## Ba<sub>3</sub>SrSc<sub>8</sub>Cu<sub>4</sub>O<sub>20</sub> (No. 6)
ML-DFT (r2SCAN) results
mean electron effective mass: 10.3 electron masses

## Y<sub>2</sub>BiSbO<sub>8</sub> (No. 65)
ML-DFT (r2SCAN) results
mean electron effective mass: 0.37 electron masses

## Sr<sub>11</sub>W<sub>4</sub>O<sub>24</sub> (No. 88)
ML-DFT (r2SCAN) results
mean electron effective mass: 4.6 electron masses

## Tb2TeS2 (Immm)
ML-r2SCAN, without spin-orbit coupling, over all directions results
mean electron effective mass: 0.50 electron masses

## MgZnSn2O4F4 (Pca21)
ML-DFT (r2SCAN) results
mean electron effective mass: 0.37 electron masses

## Ca<sub>3</sub>OTe<sub>2</sub> (No. 15)
ML-r2SCAN+rVV10 results
mean electron effective mass: 0.64 electron masses

## Rb<sub>4</sub>NaLiSc<sub>2</sub>O<sub>6</sub> (No. 67)
ML-DFT (r2SCAN) results
mean electron effective mass: 0.56 electron masses

## Rb<sub>5</sub>LiHfCd<sub>6</sub>Br<sub>22</sub> (No. 81)
ML-r2SCAN+rVV10 results
mean electron effective mass: 0.78 electron masses

## Cs<sub>2</sub>NiBr<sub>3</sub>F (No. 71)
ML-r2SCAN+rVV10 results
mean electron effective mass: 7.0 electron masses

## PbClBr<sub>2</sub> (No. 12)
ML-r2SCAN+rVV10 results
mean electron effective mass: 1.99 electron masses

## Ba<sub>2</sub>SrIn<sub>2</sub>O<sub>6</sub> (No. 139)
ML-DFT (r2SCAN) results
mean electron effective mass: 0.36 electron masses

## La<sub>7</sub>YTi<sub>8</sub>V<sub>8</sub>O<sub>48</sub> (No. 8)
ML-DFT (r2SCAN) results
mean electron effective mass: 2.62 electron masses

## CrPO<sub>3</sub> (No. 62)
ML-r2SCAN+rVV10 results
mean electron effective mass: 2.37 electron masses

## Ca2ZrO4 (Pbam)
ML-r2SCAN+rVV10 results
mean electron effective mass: 0.95 electron masses

## MgCr<sub>2</sub>Te<sub>3</sub>RhO<sub>13</sub> (No. 20)
ML-r2SCAN+U results
mean electron effective mass: 2.61 electron masses

## Ni<sub>2</sub>MnF<sub>6</sub> (No. 162)
ML-r2SCAN+U results
mean electron effective mass: 6.2 electron masses

## AuCrS2 (R-3m)
ML-r2SCAN+rVV10 results
mean electron effective mass: 0.62 electron masses

## Na<sub>7</sub>TaO<sub>6</sub> (No. 146)
ML-r2SCAN+U results
mean electron effective mass: 0.47 electron masses

## Ru(ZrO)<sub>6</sub>(BF<sub>4</sub>)<sub>2</sub> (No. 87)
ML-r2SCAN+rVV10 results
mean electron effective mass: 3.5 electron masses

## MgC<sub>6</sub>N<sub>2</sub>H<sub>4</sub>Br<sub>2</sub> (No. 26)
ML-r2SCAN+rVV10 results
mean electron effective mass: 3.1 electron masses

## Ba<sub>3</sub>Tm<sub>2</sub>O<sub>5</sub>Cl<sub>2</sub> (No. 139)
ML-DFT (r2SCAN) results
mean electron effective mass: 0.61 electron masses

## PrY<sub>3</sub>(BO<sub>3</sub>)<sub>4</sub> (No. 15)
ML-DFT (r2SCAN) results
mean electron effective mass: 2.63 electron masses

## RbCsGeSe<sub>3</sub> (No. 2)
ML-r2SCAN+rVV10 results
mean electron effective mass: 1.42 electron masses

## Ba2LiAl2AgS6 (P-3m1)
ML-r2SCAN+rVV10 results
mean electron effective mass: 0.51 electron masses

## LiMnI<sub>3</sub> (No. 148)
ML-r2SCAN+U+rVV10 results
mean electron effective mass: 3.3 electron masses

## BaSrYVO<sub>6</sub> (No. 2)
ML-DFT (r2SCAN) results
mean electron effective mass: 1.21 electron masses

## Ag<sub>3</sub>GaAl<sub>10</sub>O<sub>18</sub> (No. 12)
ML-r2SCAN, without spin-orbit coupling, over all directions results
mean electron effective mass: 0.51 electron masses

## Na<sub>2</sub>Sc<sub>2</sub>ZrSe<sub>6</sub> (No. 12)
ML-r2SCAN+rVV10 results
mean electron effective mass: 0.75 electron masses

## NaMn10Ni2IO22 (P21)
ML-r2SCAN+U results
mean electron effective mass: 3.6 electron masses

## Fr<sub>4</sub>Rb<sub>2</sub>Nb<sub>3</sub>F<sub>21</sub> (No. 2)
ML-DFT (r2SCAN) results
mean electron effective mass: 48 electron masses

## C<sub>13</sub>H<sub>14</sub>N<sub>4</sub>O<sub>5</sub> (No. 2)
ML-r2SCAN+rVV10 results
mean electron effective mass: 8.2 electron masses

## Sr2BiSbO6 (P21/c)
ML-DFT (r2SCAN) results
mean electron effective mass: 0.54 electron masses